Within ML-r2SCAN+rVV10, Al0.23As0.24S0.53 glass (remark: a learned potential made the glass) is found to have a dens. of 2.94 g/cm^3. Sn0.75In0.13Te0.12O1.935 glass was studied in ML-r2SCAN+rVV10 (remark: a learned potential made the glass), where its dens. equals 6.45 g/cm^3. Sn0.45In0.36Si0.19O1.82 glass was studied in ML-r2SCAN+rVV10 (remark: a learned potential made the glass), where its dens. equals 5.91 g/cm^3. Ge0.15Te0.4Se0.45 glass was studied in ML-r2SCAN+rVV10 (remark: a learned potential made the glass), where its dens. equals 4.88 g/cm^3. Within ML-DFT-r2SCAN, Si–C glass (24 at.% Si and 76 at.% C) (remark: a learned potential made the glass) is found to have a dens. of 4.33 g/cm^3. Within ML-DFT-r2SCAN, non-crystalline Zr0.56W0.17B0.27 (remark: a learned potential made the glass) is found to have a dens. of 8.17 g/cm^3. Within ML-r2SCAN+rVV10, Ge0.13Si0.55As0.29Sb0.03 glass (remark: a learned potential made the glass) is found to have a dens. of 4.02 g/cm^3. silicon zirconium boron oxynitride glass (Zr/(Si+Zr+B) = 0.32, B/(Si+Zr+B) = 0.21, N/(N+O) = 0.41) was studied in ML-r2SCAN+rVV10 (remark: a learned potential made the glass), where its dens. equals 3.58 g/cm^3. In0.24Sb0.03Te0.63Se0.1 glass was studied in ML-r2SCAN+rVV10 (remark: a learned potential made the glass), where its dens. equals 5.73 g/cm^3. Within ML-r2SCAN+rVV10, Ge0.63Ga0.37O1.815 glass (remark: a learned potential made the glass) is found to have a dens. of 4.26 g/cm^3. Within ML-r2SCAN+rVV10, Al0.49Ti0.4Zr0.11O1.755 glass (remark: a learned potential made the glass) is found to have a dens. of 3.81 g/cm^3. Zn0.77Ga0.13Sn0.1O1.17 glass was studied in ML-r2SCAN+rVV10 (remark: a learned potential made the glass), where its dens. equals 5.68 g/cm^3. Within ML-r2SCAN+rVV10, Ge0.36Si0.19Sb0.15Te0.3 glass (remark: a learned potential made the glass) is found to have a dens. of 5.06 g/cm^3. Within ML-r2SCAN+rVV10, Sn0.36Ge0.29In0.2Ti0.15O1.9 glass (remark: a learned potential made the glass) is found to have a dens. of 5.65 g/cm^3. Within ML-r2SCAN+rVV10, amorphous Al59Zr27La14 oxynitride with 50% N (remark: a learned potential made the glass) is found to have a dens. of 4.46 g/cm^3. Within ML-r2SCAN+rVV10, Mg0.3Sb0.31Se0.39 glass (remark: a learned potential made the glass) is found to have a dens. of 4.69 g/cm^3. Within ML-r2SCAN+rVV10, Ge0.22Sb0.17Te0.07Se0.54 glass (remark: a learned potential made the glass) is found to have a dens. of 4.78 g/cm^3. Si0.84Ta0.16O2.08 glass was studied in ML-r2SCAN+rVV10 (remark: a learned potential made the glass), where its dens. equals 3.08 g/cm^3. amorphous Sn43Zn22In19Fe16 oxide was studied in ML-r2SCAN+rVV10 (remark: a learned potential made the glass), where its dens. equals 6.34 g/cm^3. Within ML-DFT-r2SCAN, non-crystalline Ni0.55Co0.11Al0.09P0.25 (remark: a learned potential made the glass) is found to have a dens. of 7.25 g/cm^3. non-crystalline W0.52Zr0.42Hf0.06 was studied in ML-DFT-r2SCAN (remark: a learned potential made the glass), where its dens. equals 12.45 g/cm^3. amorphous Si51B29W20 oxide was studied in ML-r2SCAN+rVV10 (remark: a learned potential made the glass), where its dens. equals 3.07 g/cm^3. non-crystalline Co0.79W0.17Ta0.04 was studied in ML-DFT-r2SCAN (remark: a learned potential made the glass), where its dens. equals 11.82 g/cm^3. Within ML-r2SCAN+rVV10, amorphous Sn82Si18 oxide (remark: a learned potential made the glass) is found to have a dens. of 5.78 g/cm^3.